Predictions of a model fitted to DFT for possibly hypothetical materials (not first-principles results):

With an ML model of a learned potential, we obtain for amorphous Si62Ta33Y5 oxide a ρ_mass of 3.9 g/cm³.
Calculations on an isolated Ba solute atom in Hf (P6/mmm, no. 191) with ML-r²SCAN yield an impurity solution energy relative to its pure element of 3.1 eV.
With ML-r²SCAN, we obtain for an isolated Sn solute atom in Pt an impurity solution energy relative to its pure element of -1.4 eV.
Calculations on C₂₂H₂₄N₄NiO₈ (P-1, no. 2) with ML-r2SCAN+rVV10 yield a predicted energy band gap of 2.2 eV.
With ML-RPBE, we obtain for the (2-1-14) face of V₆Mo₅ (P3₁12, no. 151) a ΔE_ads(CO) at the RPBE level of -2.2 eV.
With ML-HSE, we obtain for Cr(As) in In₃Ga₁₉BiAs₂₁ (Cc, no. 9) (remark: further charges may be stable) an ε(0/-1) − Ev of 0.3 eV.
With ML-r²SCAN, we obtain for the (111) face of Ba₂SiO₄ (Fd-3m, no. 227) a surface energy of 0.5 J/m^2.
Calculations on BiCaMnSc₃S₈ (R3m, no. 160) with ML-HSE yield a predicted energy band gap of 2.1 eV.
With ML-HSE, we obtain for the (101) face of AlTaO₄ (P4₂/ncm, no. 138) (from the bulk band edges) an ionization energy of 7.9 eV.
With ML-r2SCAN+U, we obtain for FeGeO₃(OH) (Pm, no. 6) a shear modulus G of 94 GPa.
Calculations on Y₁₂MgRu₆ (Fddd, no. 70) with ML-r²SCAN yield a bulk modulus B of 64 GPa.
With ML-r2SCAN+rVV10, we obtain for CsNbTe₆IrPd₃ (Cmcm, no. 63) a shear modulus G of 14 GPa.